Ti₃As in #223, (211)-oriented surface by ML-DFT-r2SCAN -> work function 3.62 eV
SrLaCrO₄ in #107, (213)-oriented surface by ML-r2SCAN+U+rVV10 -> surface energy 1.59 J/m²